crystal & functional & remark & static dielectric constant \\
\hline
amorphous Ni74Si19Zr7 oxide & ML-DFT-r2SCAN & a learned potential made the glass & 10.9 \\
non-crystalline Ge0.82Hf0.07Ti0.06Te0.05O2 & ML-DFT-r2SCAN & a learned potential made the glass & 7.09 \\
amorphous Ba51Ti49 oxide & ML-DFT-r2SCAN & a learned potential made the glass & 15.4 \\
non-crystalline Sb0.19Te0.09S0.72 & ML-DFT-r2SCAN & a learned potential made the glass & 13.8 \\
non-crystalline B0.51Si0.42Ti0.07O1.745 & ML-DFT-r2SCAN & a learned potential made the glass & 3.95 \\
non-crystalline aluminum silicon oxynitride (Si/(Al+Si) = 0.12, N/(N+O) = 0.33) & ML-DFT-r2SCAN & a learned potential made the glass & 8.9 \\
non-crystalline Ga0.08Ge0.06Sb0.35Se0.51 & ML-DFT-r2SCAN & a learned potential made the glass & 25.0 \\
non-crystalline Sn0.59Hf0.23Ti0.1Bi0.08O1.96 & ML-DFT-r2SCAN & a learned potential made the glass & 17.0 \\
non-crystalline Zn0.59Mg0.2Ga0.12In0.09O1.105 & ML-DFT-r2SCAN & a learned potential made the glass & 12.0 \\
non-crystalline tantalum zinc scandium oxynitride (Zn/(Ta+Zn+Sc) = 0.18, Sc/(Ta+Zn+Sc) = 0.14, N/(N+O) = 0.5) & ML-DFT-r2SCAN & a learned potential made the glass & 24.4 \\
non-crystalline Fe0.05Te0.18Se0.77 & ML-DFT-r2SCAN & a learned potential made the glass & 13.9 \\
non-crystalline Si-B-H (37 at.% B and 5 at.% H, balance Si, 2.071 g/cm3) & ML-DFT-r2SCAN & a learned potential made the glass & 17.6 \\
non-crystalline Ge0.22Sb0.19Se0.59 & ML-DFT-r2SCAN & a learned potential made the glass & 17.1 \\
amorphous Mn63Nb30Zr7 oxynitride with 22% N & ML-DFT-r2SCAN & a learned potential made the glass & 18.5 \\
amorphous Ge14Si18Sn19Te49 & ML-DFT-r2SCAN & a learned potential made the glass & 27.1 \\
amorphous Al45Si32Hf15Ni8 oxynitride with 44% N & ML-DFT-r2SCAN & a learned potential made the glass & 10.7 \\
non-crystalline silicon barium oxynitride (Ba/(Si+Ba) = 0.42, N/(N+O) = 0.4) & ML-DFT-r2SCAN & a learned potential made the glass & 11.8 \\
non-crystalline Nb0.46Hf0.31Y0.23O2.115 & ML-DFT-r2SCAN & a learned potential made the glass & 20.8 \\
non-crystalline Al0.57Mg0.26Si0.17O1.455 & ML-DFT-r2SCAN & a learned potential made the glass & 7.9 \\
non-crystalline Si0.26Te0.06Se0.68 & ML-DFT-r2SCAN & a learned potential made the glass & 6.66 \\
non-crystalline silicon aluminum oxynitride (Al/(Si+Al) = 0.14, N/(N+O) = 0.39) & ML-DFT-r2SCAN & a learned potential made the glass & 6.16 \\
non-crystalline Zr0.77La0.1Hf0.09Si0.04O1.95 & ML-DFT-r2SCAN & a learned potential made the glass & 23.0 \\
amorphous Nb54Ta21Se19B6 oxide & ML-DFT-r2SCAN & a learned potential made the glass & 19.3 \\
non-crystalline hafnium titanium phosphorus oxynitride (Ti/(Hf+Ti+P) = 0.15, P/(Hf+Ti+P) = 0.07, N/(N+O) = 0.38) & ML-DFT-r2SCAN & a learned potential made the glass & 23.4 \\